Actually the ML-estimated Young's modulus of CaCu3Zr4Te12 is 42.5 GPa. The accepted ML-estimated melting point of LiZrH5 is 1100 K.